Output of a DFT surrogate (not calculations):

With ML-r2SCAN+rVV10, we obtain for a (010) slab of monoclinic I$_{8}$Rb$_{2}$Sr$_{3}$ [C2/m, no. 12] an ionisation energy of 6.25 eV. Calculations on a (110) slab of tetragonal KMg$_{4}$Sb$_{3}$ [P4/mmm, no. 123] with ML-r2SCAN+rVV10 yield an ionisation energy of 4.01 eV. Calculations on a (10$\bar{4}$) slab of monoclinic BiInSe$_{3}$ [P2$_{1}$/m, no. 11] with ML-r2SCAN+rVV10 yield an ionisation energy of 5.79 eV. Calculations on a (100) slab of orthorhombic K$_{2}$Te [Pnma, no. 62] with ML-r2SCAN+rVV10 yield an ionisation energy of 3.07 eV. Calculations on a (10$\bar{1}$2) slab of trigonal As$_{2}$MgO$_{6}$ [P$\bar{3}$1m, no. 162] with ML-r2SCAN yield an ionisation energy of 7.63 eV. Calculations on a (11$\bar{2}$0) slab of hexagonal AgLuS$_{3}$ [P6$_{3}$cm, no. 185] with ML-r2SCAN+U yield an ionisation energy of 5.43 eV. Calculations on a (110) slab of monoclinic Hg$_{2}$MoO$_{4}$ [C2/c, no. 15] with ML-r2SCAN+rVV10 yield an ionisation energy of 7.04 eV. Calculations on a (001) slab of tetragonal BaCa$_{2}$O$_{12}$Te$_{2}$Zn$_{3}$ [I4$_{1}$/acd, no. 142] with ML-r2SCAN yield an ionisation energy of 5.00 eV. Calculations on the (10-1) surface of Y2MoO6 [C2] with ML-r2SCAN+rVV10 yield an ionisation energy of 6.64 eV. With ML-r2SCAN+rVV10, we obtain for a (110) slab of monoclinic O$_{8}$RbV$_{3}$ [P2$_{1}$/m, no. 11] an ionisation energy of 7.05 eV. Calculations on a (20$\bar{2}$1) slab of hexagonal Ba$_{3}$Ge$_{4}$O$_{26}$Ta$_{6}$ [P$\bar{6}$2m, no. 189] with ML-r2SCAN yield an ionisation energy of 6.36 eV. With ML-r2SCAN, we obtain for a (001) slab of monoclinic BeCu$_{2}$Se$_{4}$Si [C2/c, no. 15] an ionisation energy of 5.11 eV. Calculations on the (21-34) surface of La3ScO6 [R-3] with ML-r2SCAN yield an ionisation energy of 4.22 eV. Calculations on a (120) slab of monoclinic Cd$_{8}$Nb$_{5}$O$_{28}$Ru$_{3}$ [C2, no. 5] with ML-r2SCAN yield an ionisation energy of 6.00 eV. With ML-r2SCAN, we obtain for a (100) slab of orthorhombic Co$_{2}$Ni$_{2}$O$_{8}$SiSr [Pbcm, no. 57] an ionisation energy of 4.38 eV. With ML-r2SCAN+U, we obtain for a (100) slab of monoclinic Ba$_{3}$MoO$_{9}$Sn$_{2}$ [C2/m, no. 12] an ionisation energy of 3.66 eV. Calculations on the (100) surface of Au₂RbK [P1, No. 1] with ML-r2SCAN yield an ionisation energy of 2.84 eV. Calculations on a (201) slab of beta-O$_{4}$SnW with ML-r2SCAN+U yield an ionisation energy of 6.65 eV. With ML-r2SCAN, we obtain for a (121) slab of triclinic AlO$_{3}$Ti [P$\bar{1}$, no. 2] an ionisation energy of 3.50 eV. Calculations on the (001) surface of NaRhSe2 [P21/c] with ML-r2SCAN yield an ionisation energy of 3.12 eV. Calculations on a (101) slab of monoclinic AsBi$_{3}$Se$_{3}$ [P2$_{1}$/m, no. 11] with ML-r2SCAN+rVV10 yield an ionisation energy of 5.15 eV. With ML-r2SCAN, we obtain for a (0001) slab of trigonal LiSe$_{2}$TlZn [P3m1, no. 156] an ionisation energy of 4.30 eV. Calculations on a (120) slab of orthorhombic GaIn$_{3}$O$_{6}$ [Pna2$_{1}$, no. 33] with ML-r2SCAN yield an ionisation energy of 6.34 eV. With ML-r2SCAN+rVV10, we obtain for a (011) slab of orthorhombic Cd$_{2}$HgK$_{2}$O$_{4}$ [Ibam, no. 72] an ionisation energy of 4.13 eV.